In place of calculations or measurements, all entries below give a machine-learned model's estimate of what the named method would yield. Some random noise has been added.

The ML-estimated r2SCAN+rVV10 value of the relaxed work of separation for TiN (001) bonded to SiO₂ (001) (α-cristobalite structure) with O at a dose of 1.0e15 cm^-2 in between (remark: this method failed a lab check: a work of adhesion's change between two substrates) is 2.17 J/m².
We report the ML-estimated r2SCAN interfacial work of separation (both surfaces relaxed, impurity retained by the one that binds it more strongly) for an overlayer of Ni (001) on Ga₂O₃ (010) (β-gallia structure) with N at 10.2 atoms per nm² at the buried interface (remark: not checked against measurements) as 0.27 J/m².
In the ML-estimated r2SCAN description of Rh (001) on B-ended NbB₂ (0001) (aluminium diboride type) with a sheet density of 9.4e14 B atoms per cm² between them (remark: not checked against measurements), the work of separation after relaxation is 2.05 J/m².
Turning to the Na (110)/Sc₂O₃ (110) (bixbyite type) boundary decorated with F at a dose of 6.6e14 cm^-2 (remark: not checked against measurements), the ML-estimated r2SCAN relaxed separation energy per unit area amounts to 1.20 J/m².
Checked the ML-estimated r2SCAN interfacial work of separation for Mo (110) on SiO₂ (100) (rutile structure) with 7.5 atoms/nm² of S trapped beneath the film (remark: not checked against measurements) and got about 0.1 J/m².
ML-estimated r2SCAN+rVV10 interfacial work of separation (both surfaces relaxed, impurity retained by the one that binds it more strongly) for Sr (111) on Al-ended Ti₂AlC (0001) (211 MAX type) with Zr impurities at 8.6e14 cm⁻² trapped beneath the film (remark: this method has passed no lab check, and failed one on pairs that react): 1.4 J/m².
For Pb (111) bonded to AlPO₄ (10-12) (berlinite type) with an amount of Cl equivalent to 1.31 ML in between (remark: this method failed a lab check: a work of adhesion's change between two substrates), we find the ML-estimated r2SCAN+rVV10 work of separation after relaxation to be about 0.14 J/m².
ML-estimated r2SCAN relaxed work of adhesion for Co (0001) deposited over 9.7 atoms/nm² of H on WSi₂ (001) (molybdenum disilicide type) (remark: not checked against measurements): 2.8 J/m².
System: the Au (111)/ZrO₂ (001) (baddeleyite structure) boundary decorated with 6.2e14 N atoms per square centimetre (remark: this method failed a lab check: a work of adhesion's change between two substrates); functional: ML-estimated r2SCAN+rVV10; relaxed work of separation: about 0.5 J/m².
Within the ML-estimated r2SCAN+rVV10 approximation, the separation energy per unit area (after relaxation, impurity kept on the side that minimizes the energy) for the interface between Rh (001) and CaF₂ (111) (fluorite type) containing O impurities at 1.1e15 cm⁻² (remark: this method failed a lab check: a work of adhesion's change between two substrates) takes the value about 0.6 J/m².
In this work, the work of adhesion (energy per area to part the interface into relaxed surfaces, leaving the impurity where the energy is lower) for Pt (001) deposited over F at a dose of 1.2e15 cm^-2 on RuO₂ (101) (rutile type) (remark: this method has passed no lab check, and failed one on pairs that react) at the ML-estimated r2SCAN+rVV10 level is about 2.1 J/m².
The short answer is that the ML-estimated r2SCAN+rVV10 relaxed work of separation (cost per unit area of detaching the film, with the impurity on the more favourable face) for LiTaO₃ (10-10) (lithium niobate type) coated with Pt (001), with 9.9 atoms/nm² of H at the boundary (remark: this method failed a lab check: a work of adhesion's change between two substrates) is 0.4 J/m².
